Surrogate-model predictions

At the ML-r2SCAN+rVV10 level, ScVO4(100) with a PrB6(111) overlayer (remark: this method failed a lab check: work of separation) shows a work of separation of 0.8 J/m².
At the ML-r2SCAN+rVV10 level, cubic CdS(111)A with a Co2FeAl(111) overlayer (remark: this method failed a lab check: work of separation) shows a work of separation of 1.99 J/m².